Machine-learning estimates, not calculations

zinc-blende BN, La–vacancy defect pair (LaB–VN) by ML-HSE06 -> binding energy (neutral pair from neutral constituents, positive if bound) 4.18 eV
β-Ga2O3 [C2/m], Na–Si defect pair (NaGa–SiGa) by ML-predicted HSE06 -> binding energy (Fermi level in the middle of the gap, positive if bound) 0.99 eV
GeO2 [P3121], I diffusing interstitially, α-quartz, -1 charge state by estimated r²SCAN -> migration barrier 0.36 eV
diamond (C), Mg–Cu defect pair (Mg_C–Cu_i) by surrogate HSE06 -> binding energy (Fermi level at the conduction band minimum, positive if bound) 1.42 eV
HfO2 [Pca21], Li–Lu defect pair (LiHf–LuHf) by surrogate HSE06 -> binding energy (Li_Hf⁰ + Lu_Hf⁻ → (Li_Hf–Lu_Hf)⁻, positive if bound) 0.55 eV
AlN, Y–Cl defect pair (Y_Al–Cl_i) by estimated HSE06 -> binding energy (neutral pair from neutral constituents, positive if bound) 0.53 eV
CuAu-I ordered InGaAs2 [P-4m2], Ca on In's site next to interstitial Na, an ordered alloy by estimated HSE06 -> binding energy (neutral pair from neutral constituents, positive if bound) 1.02 eV
HfZrO4 [Pc], P–Ti defect pair (PO–TiHf), ordered mixed crystal by surrogate HSE06 -> binding energy (P_O³⁺ + Ti_Hf⁰ → (P_O–Ti_Hf)³⁺, positive if bound) 1.5 eV
GaN, vacancy–vacancy defect pair (VGa–VGa) by estimated HSE06 (remark: shallow levels aren't counted) -> charge-state transition level (3-/4-) referenced to the VBM 2.67 eV
3C-SiC, Sc–N defect pair (Sc_C–N_i) by ML-estimated HSE06 -> binding energy (Sc_C²⁺ + N_i⁺ → (Sc_C–N_i)³⁺, positive if bound) 0.9 eV
Si2N2O [Cmc21], Ag on Si's site next to C on O's site by ML-HSE06 -> binding energy (Ag_Si²⁻ + C_O⁰ → (Ag_Si–C_O)²⁻, positive if bound) 1.38 eV
InP, Ga–Be defect pair (Ga_In–Be_i) by ML-estimated HSE06 (remark: shallow levels aren't counted) -> charge-state transition level (2+/0) under the CBM 0.04 eV
m-ZrO2, Ti–Cr defect pair (Ti_Zr–Cr_i) by surrogate HSE06 (remark: shallow levels aren't counted) -> charge-state transition level (4+/3+) referenced to the VBM 0.22 eV
zinc-blende ZnS [F-43m], Br on S's site next to Lu on Zn's site by ML-predicted HSE06 -> binding energy (Br_S⁻ + Lu_Zn⁺ → (Br_S–Lu_Zn)⁰, positive if bound) 0.9 eV
alpha-Al2O3, Si–C defect pair (Si_Al–C_i) by ML-predicted HSE06 (remark: shallow levels aren't counted) -> charge-state transition level (2+/+) referenced to the VBM 3.36 eV
InGaZnO4 [P2/m], As–Sn defect pair (AsO–SnZn), ordered mixed crystal by ML-estimated HSE06 (remark: shallow levels aren't counted) -> charge-state transition level (5+/3+) referenced to the VBM 0.6 eV
Si, Sb–Na defect pair (Sb_Si–Na_i) by ML-estimated HSE06 -> binding energy (Sb_Si⁺ + Na_i⁺ → (Sb_Si–Na_i)²⁺, positive if bound) -0.39 eV
GaAs, Be–Ta defect pair (BeGa–TaGa) by estimated HSE06 -> binding energy (neutral pair from neutral constituents, positive if bound) 1.26 eV
SiO2 [P3221], P–vacancy pair moving on the O sublattice, α-quartz, -1 charge state by estimated r²SCAN -> migration barrier 4.74 eV
Cu2O [Pn-3m], In diffusing interstitially, cuprite, +3 charge state by ML-r²SCAN -> migration barrier 0.5 eV
WSe2 [P63/mmc], Cu diffusing interstitially, bulk 2H, neutral by ML-r²SCAN -> migration barrier 0.74 eV
Ge, Re–Si defect pair (ReGe–SiGe) by estimated HSE06 (remark: shallow levels aren't counted) -> charge-state transition level (+/0) referenced to the VBM 0.69 eV
rutile TiO2 [P42/mnm], Se–vacancy defect pair (SeO–VO) by ML-HSE06 (remark: shallow levels aren't counted) -> charge-state transition level (6+/4+) referenced to the VBM 0.71 eV
ZnSe, La–vacancy defect pair (LaZn–VZn) by ML-predicted HSE06 -> binding energy (La_Zn⁺ + V_Zn⁰ → (La_Zn–V_Zn)⁺, positive if bound) 0.57 eV
zinc-blende GaP [F-43m], Hf on Ga's site next to Zr on Ga's site by ML-HSE06 -> binding energy (Hf_Ga⁺ + Zr_Ga⁺ → (Hf_Ga–Zr_Ga)²⁺, positive if bound) -0.24 eV
hexagonal La2O3, Cu–Ni defect pair (Cu_La–Ni_i) by ML-HSE06 -> binding energy (neutral pair from neutral constituents, positive if bound) 3.62 eV
GaSb, Sr–vacancy pair moving on the Ga sublattice, -4 charge state by surrogate HSE06 -> migration barrier 2.31 eV
bixbyite Sc2O3, pair made of a Na-for-Sc substitution and a N-for-O substitution by surrogate HSE06 -> binding energy (neutral pair from neutral constituents, positive if bound) 3.25 eV
MgO, Al–Be defect pair (AlMg–BeMg) by ML-predicted HSE06 (remark: shallow levels aren't counted) -> charge-state transition level (2+/+) referenced to the VBM 0.08 eV
CoSi2 [Fm-3m], K migration by the vacancy mechanism, fluorite-type, on Si's site, paired with a vacancy of Si by ML-predicted r²SCAN -> migration barrier 2.25 eV